formula  symmetry  case  method  remark  result
NbK$_3$O$_6$  P1, #1  -  ML-DFT-r2SCAN  without LO-TO splitting  highest optical phonon frequency at Γ 987 cm^-1
Y$_3$Al$_5$O$_{12}$(110) [Ia-3d]/Al$_2$O$_3$(0001) [R-3c]  -  -  ML-r2SCAN+rVV10  this method failed a lab check  work of separation per unit area 3.08 J m⁻²
Al$_6$Ru$_5$Ni  Immm, #71  -  ML-DFT-r2SCAN  -  plasma energy 5.11 eV
Cd$_2$NiO$_4$H$_2$  R-3m, #166  (01-15)-oriented surface, from the bulk band edges  ML-DFT-r2SCAN  -  ionization potential (IP) 4.93 eV
KSbO  Pnma  -  ML-r2SCAN+rVV10  -  enthalpy of formation -1.27 eV atom⁻¹
TlGaB6  Cmce  -  ML-DFT-r2SCAN  without LO-TO splitting  highest optical phonon frequency at Γ 1098 cm^-1
AsSbSe glass (atomic ratio As:Sb:Se = 31:23:46)  -  -  ML-DFT-HSE06  a learned potential made the glass  estimated band gap excluding tail states 1.82 eV
bilayer In2Te5  -  -  ML-r2SCAN+rVV10  this method failed a lab check  separation energy per unit area 0.283 J m⁻²
BaWO$_4$(001) [I4$_1$/a] covered by Pt$_3$Te$_4$(0001) [R-3m]  -  -  ML-r2SCAN+rVV10 with HSE06 band edges  this method failed a lab check  E$_c$ − E$_F$ at the interface 2.89 eV
YPt$_2$ contact to ZnSe(110)  -  -  ML-DFT-r2SCAN  -  areal energy density of the interface 0.09 J m⁻²
Cr$_4$MgGd$_4$Sr$_3$O$_{16}$  C2, #5  -  ML-DFT-r2SCAN  -  effective mass of a hole (m*$_h$) 10.1 m_0
Zr-ended CaZrO$_3$(010) (orthorhombic perovskite type) with a Co(0001) overlayer  -  -  ML-r2SCAN+rVV10 with HSE06 band edges  -  E$_c$ − E$_F$ at the interface 2.32 eV